# Predictions of a model fitted to DFT for known or invented materials (not first-principles results)

[ML-r²SCAN+rVV10] single-layer antimony telluride/tungsten disilicide (110) interface: work of adhesion W_adh for rigid separation = 1.4 J m-2
[ML-r²SCAN+rVV10] single-layer tin selenide/rhenium(0001) interface: work of adhesion W_adh for rigid separation = 2.7 J m-2
[ML-r²SCAN+rVV10] single-layer tungsten diselenide/AuIn2(111) interface: work of adhesion W_adh for rigid separation = 0.4 J m-2
[ML-r²SCAN+rVV10] single-layer tungsten diselenide/niobium disulfide interface: work of adhesion W_adh for rigid separation = 0.4 J m-2
[ML-r²SCAN+rVV10] single-layer germanium monosulfide/silver(110) interface: work of adhesion W_adh for rigid separation = 0.9 J m-2
[ML-r²SCAN+rVV10] single-layer indium monoselenide/iridium oxide (110) interface: work of adhesion W_adh for rigid separation = 0.6 J m-2
[ML-r²SCAN+rVV10] monolayer PdSe2 on Pb(111): work of adhesion W_adh for rigid separation = 0.5 J m-2
[ML-r²SCAN+rVV10] single-layer tungsten diselenide/tantalum nitride (110) interface: work of adhesion W_adh for rigid separation = 1.2 J m-2
[ML-r²SCAN+rVV10] single-layer arsenene/thallium(0001) interface: work of adhesion W_adh for rigid separation = 0.5 J m-2
[ML-r²SCAN+rVV10] single-layer α-In2Se3 (tetrahedral indium down)/iridium(110) interface: work of adhesion W_adh for rigid separation = 2.7 J m-2
[ML-r²SCAN+rVV10] single-layer lead iodide/titanium(10-11) interface: work of adhesion W_adh for rigid separation = 2.9 J m-2
[ML-r²SCAN+rVV10] single-layer platinum disulfide/AuIn2(111) interface: work of adhesion W_adh for rigid separation = 0.6 J m-2